Estimated by a model fitted to DFT

2H-WS2 (P63/mmc), Ga on W's site next to Se on S's site / ML-predicted HSE06 / pair binding energy (positive = bound) for E_F at the CBM: -0.07 eV
monoclinic zirconia, pair made of barium on the zirconium site and lanthanum on the zirconium site / surrogate HSE06 / pair binding energy (positive = bound) for Ba_Zr^0 + La_Zr^- ⇌ (Ba_Zr–La_Zr)^-: 0.48 eV
aluminum nitride, pair made of silicon on the nitrogen site and a vacancy on the nitrogen sublattice / ML-predicted HSE06 / pair binding energy (positive = bound) for Si_N^2+ + V_N^+ ⇌ (Si_N–V_N)^3+: 0.15 eV
3C-silicon carbide (F-43m, cubic), pair made of scandium on the silicon site and copper in an interstitial position / estimated HSE06 / pair binding energy (positive = bound) for Sc_Si^- + Cu_i^+ ⇌ (Sc_Si–Cu_i)^0: 1.1 eV
2H-WSe2 (P63/mmc), Sc on W's site next to interstitial H / estimated HSE06 / pair binding energy (positive = bound) for neutral pair from neutral constituents: 1.82 eV
bixbyite In2O3 (Ia-3), Hf on In's site next to Nb on In's site / surrogate HSE06 / pair binding energy (positive = bound) for neutral pair from neutral constituents: -0.57 eV
silicon, pair made of indium on a lattice site and nickel on a lattice site / ML-HSE06 / pair binding energy (positive = bound) for neutral pair from neutral constituents: 1.2 eV
gallium nitride, pair made of zinc on the gallium site and copper in an interstitial position / ML-estimated HSE06 / pair binding energy (positive = bound) for neutral pair from neutral constituents: 3.79 eV
ordered Hf0.5Zr0.5O2 (Pc, monoclinic), pair made of silver on the hafnium site and aluminum on the zirconium site, an ordered alloy / ML-HSE06 (remark: shallow levels aren't counted) / charge-state transition level (0/-) referenced to the VBM: 1 eV
zinc-blende Si0.5Ge0.5 (F-43m, cubic), pair made of magnesium on the germanium site and antimony on the silicon site, an ordered alloy / ML-HSE06 / pair binding energy (positive = bound) for Mg_Ge^0 + Sb_Si^+ ⇌ (Mg_Ge–Sb_Si)^+: 0.74 eV
ordered crystalline IGZO, sulfur interstitial migration, charge state -2 / ML-estimated HSE06 / migration barrier: 1.15 eV
rutile germanium dioxide, pair made of cadmium on the germanium site and magnesium on the germanium site / estimated HSE06 / pair binding energy (positive = bound) for neutral pair from neutral constituents: 1.27 eV
gallium arsenide, pair made of lanthanum on the gallium site and manganese in an interstitial position / estimated HSE06 / pair binding energy (positive = bound) for neutral pair from neutral constituents: 0.16 eV
corundum alumina, vacancy-assisted diffusion of substitutional selenium on oxygen sites, charge state 0 / ML-predicted r²SCAN / migration barrier: 4.87 eV
CuAu-I ordered InGaAs2 (P-4m2), Ta on Ga's site next to interstitial Cl, an ordered alloy / surrogate HSE06 / pair binding energy (positive = bound) for neutral pair from neutral constituents: 1.05 eV
α-quartz silica, pair made of nitrogen on the oxygen site and nitrogen in an interstitial position / ML-estimated HSE06 / pair binding energy (positive = bound) for N_O^+ + N_i^+ ⇌ (N_O–N_i)^2+: 2.17 eV
gallium phosphide, vacancy-assisted diffusion of substitutional arsenic on phosphorus sites, charge state +1 / ML-estimated r²SCAN / migration barrier: 2.72 eV
rhombohedral lanthanum aluminate (R-3c, rhombohedral), pair made of iodine on the oxygen site and strontium on the aluminum site / ML-HSE06 / pair binding energy (positive = bound) for I_O^3+ + Sr_Al^+ ⇌ (I_O–Sr_Al)^4+: 1.12 eV
molybdenite (molybdenum disulfide) (P63/mmc, hexagonal), pair made of chlorine on the sulfur site and indium on the molybdenum site / ML-predicted HSE06 / pair binding energy (positive = bound) for Cl_S^+ + In_Mo^2- ⇌ (Cl_S–In_Mo)^-: 1.36 eV
hafnon (hafnium silicate), pair made of magnesium on the hafnium site and tantalum on the silicon site / ML-estimated HSE06 / pair binding energy (positive = bound) for Mg_Hf^2- + Ta_Si^- ⇌ (Mg_Hf–Ta_Si)^3-: -0.3 eV
beta-gallium oxide, pair made of iodine on the oxygen site and zirconium on the gallium site / ML-estimated HSE06 / pair binding energy (positive = bound) for E_F at the CBM: -0.68 eV
rutile SnO2 (P42/mnm), Te on O's site next to a vacancy of Sn / estimated HSE06 (remark: shallow levels aren't counted) / charge-state transition level (3+/2+) referenced to the VBM: 1.12 eV
α-tin monoxide, pair made of indium on the tin site and phosphorus on the tin site / ML-estimated HSE06 / pair binding energy (positive = bound) for neutral pair from neutral constituents: 0.95 eV
zinc telluride, pair made of carbon on the zinc site and oxygen on the tellurium site / surrogate HSE06 (remark: shallow levels aren't counted) / charge-state transition level (0/2-) referenced to the VBM: 1.87 eV